ML-DFT-r2SCAN gives monoclinic Ba5La3Sc2V5Mo5O30 (P21/m) a B0 of 179 GPa.
ML-r2SCAN+rVV10 predicts that P14H9O3F4 (P21) has an electron band mass of 5.3 m_0.
ML-DFT-r2SCAN predicts that the (001) surface of HfTiFe3Si3 (Fmmm) has a work function Φ of 3.83 eV.
ML-DFT-r2SCAN gives monoclinic Ti2CoIrSb2 (Pm) a mh of 1.25 m_0.
ML-r2SCAN+rVV10 with HSE06 band edges gives MgF2(110) (P42/mnm) with a Rh(100) (Fm-3m) overlayer (remark: this method failed a lab check) a Schottky barrier height for electrons of 3.16 eV.
ML-DFT-r2SCAN predicts that the (1 0 0) facet of orthorhombic YTaRh2Sb2 (Pmn21) has a specific surface energy of 1.54 J/m^2.
ML-DFT-HSE06 gives rhombohedral BaIn2SnO6 (R-3) a high-frequency dielectric constant of 3.37.
ML-DFT-r2SCAN gives Ca2AgAl6Sn (P-4m2) a formation energy from the elements of -0.23 eV atom⁻¹.
ML-r2SCAN+rVV10 with HSE06 band edges predicts that Ho2O3(110) (Ia-3) with a Mn2Au(001) (I4/mmm) overlayer (remark: this method failed a lab check; 4f levels left out) has a Schottky barrier height for electrons of 1.47 eV.
ML-DFT-r2SCAN gives the (104) surface of Zr5Cu3 (P4/mmm) a work function Φ of 3.89 eV.
ML-DFT-r2SCAN predicts that orthorhombic Sr2IrPdSn4 (Amm2) has an ωp of 4.18 eV.
ML-DFT-HSE06 predicts that monoclinic Gd2Te2O7 (Cc) has an estimated band gap Eg of 4.13 eV.
ML-r2SCAN+rVV10 with HSE06 band edges predicts that an Y antisite on the Zn site (Y_Zn) in cubic Y2ZnSe4 (Fd-3m) (remark: further charges may be stable) has a charge-state transition level (+/0) referenced to the VBM of 1.21 eV.
ML-DFT-r2SCAN gives a neutral vacancy on the Ge sublattice (V_Ge) in monoclinic Rb4GeO4 (P21/c) (Ge-rich) a defect formation energy of 8.45 eV.
ML-r2SCAN with hybrid band edges gives a-Al0.8Sn0.2O1.6 in contact with Si (remark: a learned potential made the glass; this method failed a lab check) a conduction band discontinuity (barrier for electrons) of 0.32 eV.
ML-DFT-r2SCAN predicts that Y4CoAg (F-43m) has an ωp of 1.17 eV.